ML estimates

Within an ML model of a learned potential, a-Se-Ga-Si-Sb (11 at.% Ga, 9 at.% Si and 8 at.% Sb, balance Se) is found to have a mass density ρm of 4.25 g/cm3. the sodium barium protactinium selenide NaBa2PaSe5 (Immm) was studied in ML-r²SCAN+rVV10, where its hole eff. mass equals 0.97 m_0. Within an ML model of a dielectric-dependent hybrid+SOC, the β-Ga1.75Al0.25O3/β-Ga1.5In0.5O3 interface, (010) orientation, at the in-plane lattice constant of β-In0.25Ga1.75O3 (remark: this method failed a lab check) is found to have a conduction band offset of the second layer with respect to the first layer of -0.63 eV. Na2Fe2W3O12 (Pbcn) was studied in ML-r2SCAN, where its modulus of rigidity (G) equals 23.6 GPa. Within ML-r2SCAN, Y3Al (Pmmn) is found to have a formation energy per atom of -0.23 eV/atom. the vanadium manganese gallium carbide V4Mn2Ga3C3 (P-1) was studied in ML-r2SCAN, where its unscreened plasma frequency ωp from the r²SCAN functional equals 2.05 eV. Within ML-HSE06+SOC, In0.4375Ga0.5625P/In0.375Ga0.625As0.375P0.625 on Al0.75Ga0.25P(001) (remark: this method failed a lab check) is found to have a conduction band offset of the second layer with respect to the first layer of -0.08 eV. The (110) face of nickel manganese oxide Ni2Mn3O8 (C2/m) (from the bulk band edges) was studied in ML-r²SCAN+U, where its ionization potential (IP) equals 6.94 eV. Pd3Sn on 6H-SiC(0001) was studied in ML-r2SCAN, where its interfacial energy equals 1.04 J m-2. Within ML-r²SCAN+rVV10 with HSE06 band edges, a N_{Se} center in SbSe2 (C2/m) (at the chemical potential limit most favorable to the defect) (remark: further charges may be stable) is found to have a defect formation energy at mid-gap of 2.91 eV. Within ML-r²SCAN with HSE06 band edges, a Li_{i} center in strontium gallium oxide Sr5Ga6O14 (P2_1/c) (at the chemical potential limit most favorable to the defect) (remark: further charges may be stable) is found to have a defect formation energy at mid-gap of -0.34 eV. zinc blende-structured BAs(110) covered by Rh(001) was studied in ML-r²SCAN+rVV10 with HSE06 band edges, where its barrier height ΦBn equals 1.60 eV. Within ML-HSE06+SOC, the GaSb0.9375As0.0625/Ga0.1875Al0.8125As interface, (001) orientation, at the in-plane lattice constant of InP (remark: this method failed a lab check) is found to have a conduction band offset of the second layer with respect to the first layer of -0.20 eV. Within ML-r2SCAN, the YIn3/AlAs(110) metal-semiconductor junction is found to have an interfacial energy of 0.45 J m-2. Be10Pd39IrLa6Ca4(102) surface (Pmm2) was studied in ML-r2SCAN, where its surface energy equals 1.50 J m-2. PtF2 (R-3) was studied in ML-r²SCAN+rVV10, where its direction-averaged phonon thermal conductivity of the isotopically pure crystal at room temperature from the Boltzmann transport equation with r2SCAN equals 6.8 W/mK. crystalline W3Mg/Al2O3 was studied in ML-r2SCAN (remark: a learned potential made the glass; this method failed a lab check), where its effective metal work function equals 4.07 eV. A V_{In}^{0} center in zinc indium oxide Zn2In2O5 (R3m) (indium chemical potential at its upper limit) was studied in ML-r2SCAN, where its formation energy E_f equals 7.72 eV. The (100) surface of LaVO3 (Pnma) was studied in ML-r2SCAN, where its ionization potential (IP) equals 3.58 eV. Within ML-r²SCAN+rVV10, quasi-harmonic to first order, Cd4S3Se (P-43m) is found to have a direction-averaged linear expansion coefficient αL(300 K) computed with the r2SCAN functional of 3.4 ×10⁻⁶ K⁻¹. Ti-Mo metallic glass (14 at.% Mo, balance Ti) was studied in ML-r2SCAN (remark: a learned potential made the glass), where its energy of formation equals 0.12 eV/atom. the GaSb/In0.5Ga0.5As0.6875P0.3125 interface, (001) orientation, at the in-plane lattice constant of In0.1875Al0.8125As0.1875Sb0.8125 was studied in ML-HSE06+SOC (remark: this method failed a lab check), where its valence band offset of the first layer with respect to the second layer equals 0.42 eV. amorphous aluminum zinc oxide (Al0.66Zn0.34O1.33) was studied in ML-r²SCAN+rVV10 (remark: a learned potential made the glass), where its energy of formation equals -2.74 eV/atom. a-In-Si-Ga-O (cation ratio In:Si:Ga = 78:15:7) was studied in ML-r²SCAN+rVV10 (remark: a learned potential made the glass), where its material density equals 6.14 g/cm3.